{"compound": "monoclinic F₉Fe₂KSr", "space_group": "No. 5", "method": "ML-r²SCAN+U shifted to the HSE06 gap", "long-wavelength Δn": 0.0176}
{"compound": "PaI4H", "space_group": "I4/m", "method": "ML-r²SCAN shifted to the HSE06 gap + spin-orbit coupling", "long-wavelength Δn": 0.186}